# A fitted model's guesses (not simulated directly)

ML-r2SCAN+rVV10 predicts that cobalt(0001)/lithium fluoride (110) (rock salt structure) (remark: this method failed a lab check) has a work of separation of 0.6 J m-2.
ML-r2SCAN+rVV10 gives tantalum(110)/iridium oxide (100) (rutile structure) (remark: this method failed a lab check) a work of separation of 5.8 J m-2.